Approximate values from a learned model for real and hypothetical materials

Q: What does ML-r2SCAN give for Sc3RuMn3Si2 [P-62m]?
A: The wavelength (dip in reflectance) is 491 nm.

Q: What does ML-r2SCAN give for La2In3Si [Fmmm]?
A: The wavelength (dip in reflectance) is 502 nm.

Q: What does ML-r2SCAN give for Al4 Fe2 O1 [Fd-3m]?
A: The wavelength (dip in reflectance) is 498 nm.

Q: What does ML-r2SCAN give for Sc5ZrNi4 [P4/mmm]?
A: The wavelength (dip in reflectance) is 483 nm.

Q: What does ML-r2SCAN give for Fe2 Mn1 Nb6 Ta5 Ti10 [Cm]?
A: The wavelength (dip in reflectance) is 462 nm.

Q: What does ML-r2SCAN give for Au6 Ni2 Pb1 Zr3 [P-62m]?
A: The wavelength (dip in reflectance) is 572 nm.

Task: estimate the ML-r2SCAN result for Ag2 Ga3 Pd1 Sn3 [P-62m].
Answer: wavelength (dip in reflectance) 543 nm

Task: estimate the ML-r2SCAN result for Ge2 La9 S2 [C2/c].
Answer: wavelength (dip in reflectance) 466 nm

Q: What does ML-r2SCAN give for HfVZn2Ga2 [R-3m]?
A: The wavelength (dip in reflectance) is 480 nm.

Task: estimate the ML-r2SCAN result for B3 Mo1 Sc1 [Cmcm].
Answer: wavelength (dip in reflectance) 461 nm

Task: estimate the ML-r2SCAN result for As1 Cl1 O1 Sc3 [P2_1/m].
Answer: wavelength (dip in reflectance) 516 nm

Task: estimate the ML-r2SCAN result for Ag1 Hf2 N1 [P6_3/mmc].
Answer: wavelength (dip in reflectance) 470 nm

Task: estimate the ML-r2SCAN result for Ni2 Te3 Ti3 Y5 [P-4m2].
Answer: wavelength (dip in reflectance) 483 nm

Task: estimate the ML-r2SCAN result for Cu1 Sc4 Se2 Te1 [P2/m].
Answer: wavelength (dip in reflectance) 457 nm

Q: What does ML-r2SCAN give for Ga15 La4 Mg5 Zn8 [P6_3/mcm]?
A: The wavelength (dip in reflectance) is 560 nm.

Task: estimate the ML-r²SCAN+rVV10 result for Sc2NiC [C2/m].
Answer: wavelength (dip in reflectance) 489 nm